Estimated by a model fitted to DFT

monoclinic hafnium oxide, Ca on the Hf site neighboring interstitial N by estimated HSE (remark: shallow levels aren't counted) → ε(-1/0) − Ev 2.5 eV